formula & space group & theory & bulk modulus B [GPa] \\
\hline
tetragonal YInTc₄C₄ & I4/mmm & ML-DFT (r2SCAN) & 211 \\